Zn in W at 650 K / ML-r²SCAN / grain-boundary segregation free energy ΔG_seg: -0.91 eV